| formula | symmetry | system | method | migration barrier [eV] |
|---|---|---|---|---|
| DyAlB4 | P6/mmm | B migration by the vacancy mechanism, path: the easiest | ML-r2SCAN on a learned potential's paths | 2.1 |